compound	space group	functional	ionization potential (IP) [eV]
(22-1)-oriented LiP3H2 surface	Cc	ML-r2SCAN	5.04